Surrogate-model predictions (not calculations)

ML-r2SCAN gives AuAl2/ZnTe(001) an interface energy of 0.86 J m⁻².
ML-r2SCAN gives IrSn/InAlAs2(110) an interface energy of 0.71 J m⁻².
ML-r2SCAN gives Mg2Au/AlN(10-10) an interface energy of 1.65 J m⁻².
ML-r2SCAN predicts that Ni2In/CdS(0001) has an interface energy of 0.12 J m⁻².
ML-r2SCAN predicts that V3Pt/AlN(10-10) has an interface energy of 2.47 J m⁻².
ML-r2SCAN predicts that ReSi/c-BN(001) has an interface energy of 4.14 J m⁻².
ML-r2SCAN gives PtSn4/InAs(110) an interface energy of 0.58 J m⁻².
ML-r2SCAN gives NiGe/ZnO(10-10) an interface energy of 1.41 J m⁻².
ML-r2SCAN gives Ca3Au/GaN(000-1) an interface energy of 0.69 J m⁻².
ML-r2SCAN predicts that ScNiGa2 on CdS(0001) has an interface energy of -0.69 J m⁻².
ML-r2SCAN gives ScNiGa2/InAs(110) an interface energy of 0.44 J m⁻².
ML-r2SCAN predicts that HfN/Si(100), with N segregated at the interface has an interface energy of 0.95 J m⁻².
ML-r2SCAN predicts that HfPt3/Ga2AsSb(110) has an interface energy of 0.86 J m⁻².
ML-r2SCAN gives RhSi/ZnTe(001) an interface energy of 1.39 J m⁻².
ML-r2SCAN gives CuS2/ZnSe(001) an interface energy of 0.24 J m⁻².
ML-r2SCAN predicts that VPd3/AlGaN2(10-10) has an interface energy of 1.50 J m⁻².